Estimates for ideal, clean interfaces

We ran surrogate r²SCAN+rVV10 on ZrB2(0001) on top of YCu5(0001) and found that its work of separation is 4.35 J/m².
We ran surrogate r²SCAN+rVV10 on LaSn3(110) on top of Ru(10-11) and found that its work of separation is 3.32 J/m².
We ran surrogate r²SCAN+rVV10 on NaRhO2(10-14) on top of BaO2(001) and found that its work of separation is 0.76 J/m².
When Pm-3m ScRh3(100) on Pna21 BiInO3(100) is calculated with surrogate r²SCAN+rVV10 (remark: this method failed a lab check: work of separation), the work of separation is 2.44 J/m².
When Pm-3m LaMg(100) on P3m1 CuScS2(11-20) is calculated with surrogate r²SCAN+rVV10 (remark: this method failed a lab check: work of separation), the work of separation is 1.75 J/m².
When Zr3AlN(001) on top of VB(010) is calculated with surrogate r²SCAN+rVV10, the work of separation is 4.13 J/m².
We ran surrogate r²SCAN+rVV10 on β-W(110) on top of GaF3(10-14) (remark: this method failed a lab check: work of separation) and found that its work of separation is 2.08 J/m².
We ran surrogate r²SCAN+rVV10 on Pt2Si(101) on top of CaF2(110) (remark: this method failed a lab check: work of separation) and found that its work of separation is 0.45 J/m².
We ran surrogate r²SCAN+rVV10 on ilmenite-structured ZnTiO3(10−14) covered by Rh(001) (remark: this method failed a lab check: a work of adhesion's change between two substrates) and found that its work of separation is 1.57 J/m².
We ran surrogate r²SCAN+rVV10 on Pd4S(001) on top of Gd2BiO2(101) and found that its work of separation is 2.33 J/m².
We ran surrogate r²SCAN+rVV10 on Bi2In4S9(001) on top of rhombohedral BaTiO3(11-20) and found that its work of separation is 1.11 J/m².
We ran surrogate r²SCAN+rVV10 on ErSb(100) on top of RuAl(100) and found that its work of separation is 3.9 J/m².